Calculated results with some random noise added

Calculations on a vacancy of In next to interstitial F in bixbyite In2O3 (space group Ia-3) with approximate hybrid DFT (HSE06) (remark: v_In–F_i(-2) can rearrange into a lower defect; the host may rearrange around v_In–F_i(-2); v_In–F_i can rearrange into a lower defect; F_i can rearrange into a lower defect) yield a binding energy (positive if they attract) (Fermi level at the conduction band's bottom) of -0.24 eV.